Estimated by a model fitted to DFT

At the ML-r2SCAN+rVV10 level, Fm-3m LaS(100) on I-4 ZnIn2Te4(100) (remark: this method failed a lab check: work of separation) shows a work per unit area to separate the interface into two free surfaces of 0.84 J m-2.